{"compound": "Zr₂Nb₂PtNiTi₂", "space_group": "P-4m2, #115", "method": "ML-r2SCAN meta-GGA", "energy of formation [eV per atom]": -0.36}
{"compound": "Ba2GaAuGe2", "space_group": "P3m1", "method": "ML-r2SCAN meta-GGA", "bulk modulus [GPa]": 49.3}
{"compound": "WHfBaO₆", "space_group": "P-1, #2", "system": "Baᵢ diffusion, ion charge: 2, path: the easiest", "method": "ML-HSE06 on a learned potential's paths", "migration barrier [eV]": 0.93}
{"compound": "SbTi gate on ZrO₂", "method": "ML-r2SCAN meta-GGA", "remark": "a learned potential made the glass; this method failed a lab check", "effective work function [eV]": 3.92}
{"compound": "SnAl₂NaP₃", "space_group": "R3m, #160", "system": "Sn and Na on each other's sites, charge: 0", "method": "ML-r2SCAN+rVV10", "energy to exchange two nearby atoms [eV]": 1.51}
{"compound": "Au₄RhCa₅", "space_group": "P4/mmm, #123", "method": "ML-r2SCAN meta-GGA", "shear modulus [GPa]": 24.3}
{"compound": "largely disordered Al3Cu on amorphous HfO2 with 2 O/nm² between them", "method": "ML-r2SCAN meta-GGA", "remark": "a learned potential made the glass", "unrelaxed work of separation [J/m²]": 2.69}
{"compound": "Mg₂Ni₂La", "space_group": "I4/mmm, #139", "method": "ML-r2SCAN meta-GGA", "remark": "without LO-TO splitting", "top optical phonon [cm⁻¹]": 265}